## PtSiO<sub>4</sub> (P-31m, trigonal), point defect Si<sub>i</sub>
ML-r2SCAN with HSE06 band edges results
remark: further charges may be stable
(1+/0) CTL above the VBM: 2.32 eV

## uranium titanium rhodium germanide (U<sub>2</sub>TiRh<sub>4</sub>Ge) (P4/mmm, tetragonal)
ML-r2SCAN results
shear modulus: 35.4 GPa

## RbH2PO2 (C2/c)
ML-r2SCAN results
high-frequency dielectric constant: 2.27

## MgFe<sub>8</sub> intermetallic (I4/mmm, tetragonal)
ML-r2SCAN results
plasma energy: 5.07 eV

## rubidium zinc tin telluride (Rb<sub>2</sub>ZnSnTe<sub>4</sub>) (I-42m, tetragonal)
ML-DD-RSH-CAM with spin-orbit coupling results
estimated band gap: 1.67 eV

## P-62m TaN(10-11) on Fm-3m SrO(100)
ML-r2SCAN+rVV10 with HSE06 band edges results
remark: this method failed a lab check
n-type Schottky barrier height: 1.29 eV

## Cs4Tc4Mo4Se7O21 (P-1)
ML-HSE06 results
high-frequency dielectric constant: 3.69

## MgCrIn<sub>5</sub> intermetallic (P4/mmm, tetragonal)
ML-r2SCAN results
plasma energy: 5.62 eV

## Ba3Al2Ge3 (Cmcm)
ML-r2SCAN+rVV10 results
estimated band gap: 0.00 eV

## Zn<sub>3</sub>Cu<sub>3</sub>SiAs (P2<sub>1</sub>/m, monoclinic)
ML-r2SCAN results
shear modulus: 35.2 GPa

## Ca<sub>2</sub>BN<sub>2</sub>H (P4/nmm, tetragonal)
ML-r2SCAN results
E<sub>form</sub>: -1.16 eV per atom

## bilayer Ta<sub>4</sub>Co<sub>2</sub>PdSe<sub>12</sub>
ML-r2SCAN+rVV10 results
remark: this method failed a lab check
work of adhesion (W<sub>ad</sub>): 0.340 J/m²

## Zr<sub>4</sub>IrAl intermetallic (I422, tetragonal), (101) facet
ML-PBEsol results
surface formation energy: 1.91 J/m²

## titanium telluride (Ti<sub>2</sub>Te<sub>3</sub>) (C2/m, monoclinic), (021) facet
ML-r2SCAN results
vacuum work function: 4.61 eV

## Te<sub>0.49</sub>Hf<sub>0.28</sub>Ti<sub>0.23</sub>O<sub>2</sub> glass
ML-r2SCAN with HSE06's shift results
remark: a learned potential made the glass; this method failed a lab check
estimated E<sub>Tauc</sub>: 3.77 eV

## Hf<sub>4</sub>CuSi<sub>4</sub>/AlGaN<sub>2</sub> (0001) interface
ML-r2SCAN with HSE06 band edges results
remark: this method failed a lab check
n-type Schottky barrier height: 1.06 eV